Estimates, from a fitted model

# ML-estimated volume per atom [Å³]; ML-estimated linear coefficient of thermal expansion [10⁻⁶/K]; ML-estimated formation energy [eV/atom]
SrMgSi [P63/mmc]: 25 15 -0.45
Co2MgCl8: 23 24 -1.26
Ta4Cu3Ca3O16: 11.9 9 -2.73
Al0.2Sn0.8W: 18.1 8 0.08
Pb2PdBa2: 34 20 -0.70
KInSe2O8: 15.2 22 -1.27
PbTa3C2: 14.3 7.7 -0.50
CrTa2CsS7 [No. 5]: 24 17 -1.14
Pb6Dy10O21: 15.9 10 -2.91
Sr3HS3Cl: 24 18 -2.06
Cs5S5Br [No. 31]: 38 35 -1.30
ZnBa3P2O9: 14.3 13 -3.05
ScGe2Rh: 16.6 12 -0.82
HO3N: 10.7 38 -0.43
MgKCO3F: 12.5 18 -2.52
Mo9Zn6La4O36: 14.2 8 -2.35
CeZn13: 16.1 20 -0.20
CaRu0.11Mn0.89Se3: 24 15 -1.14
N3H2Se [No. 14]: 12.8 35 0.29
V2Ce: 19.5 6.4 0.02
PdZnMg: 15.9 18 -0.55
C9H3SrCl4I2N2: 18.9 26 -0.23
Zn0.97Cu0.03Cr2O4: 10.3 6.1 -2.29
Fe2Si0.25Ge0.75O4: 11.0 9 -1.85